Machine-learning estimates, not calculations

Task: estimate the ML-DFT-HSE06 result for Sb substituting for C paired with an interstitial vanadium atom in 4H-silicon carbide (P63mc).
Answer: complex binding energy ((Sb_C–vanadium_i)[4+] from Sb_C[+] + vanadium_i[3+], positive = bound) -0.9 eV

Q: What does ML-estimated HSE06 give for Si on O's site next to Ta on Hf's site in monoclinic HfO2?
A: The E_B (neutral) is 2.25 eV.